| crystal | symmetry | functional | plasma frequency [eV] |
|---|---|---|---|
| Y2Rh3Ir | P63/mmc | ML-r2SCAN | 3.19 |
| Au2Ca | R3m | ML-r2SCAN | 5.18 |
| Sc2Ni3PtGa2 | P3m1 | ML-r2SCAN | 4.55 |
| ZnFeTi4 | P4/mmm | ML-r2SCAN | 3.11 |
| Sn4CaBa | F-43m | ML-r2SCAN | 1.86 |
| Ta2Sb3Mo4C3 | Pm-3m | ML-r2SCAN | 4.29 |
| Ga4Co3Mg2 | Fmmm | ML-r2SCAN | 3.73 |
| Ge2AsS | R-3m | ML-r2SCAN+rVV10 | 6.10 |
| Si6Ag3Te2Se14 | Fd-3m | ML-r2SCAN+rVV10 | 1.14 |
| Zr2Nb4Ga3C3 | C2/c | ML-r2SCAN | 2.83 |
| In3Co4CaSr2 | P321 | ML-r2SCAN | 1.99 |
| InMg6Ba2 | C2/m | ML-r2SCAN | 3.20 |
| Y2Rh2Sn | C2/c | ML-r2SCAN | 2.75 |
| Co2Sc2La3 | I4 | ML-r2SCAN | 2.23 |
| InGaFe3 | R-3m | ML-r2SCAN | 3.91 |
| Zn9Ca3Ge2 | Immm | ML-r2SCAN | 4.44 |